Estimated by a model fitted to DFT

Formula, Theory, Work of separation [J m-2]
GaAs(100) (F-43m)/Ca3Ti2O7(100) (Cmc2_1) junction, ML-r²SCAN+rVV10, 1.24
Ti2AlN(0001) (P6_3/mmc)/NiB(010) (Cmcm) junction, ML-r²SCAN+rVV10, 4.78